At the ML-r²SCAN+U level, tetragonal MoNbIn4 (space group I4_1md, #109) shows a mass per unit volume of 8.63 g/cc. According to ML-r2SCAN, PtSbAs (space group P21/c) has a Debye velocity of 2.95 km/s. According to ML-r2SCAN, the (2-1-12) surface plane of trigonal SrHfTeO6 (space group P312, #149) has a tensile surface stress τ averaged over in-plane directions of 0.72 N/m. According to ML-r²SCAN+rVV10, tetragonal InSbS4 (space group P-42c, #112) has a Debye temperature of 209 K.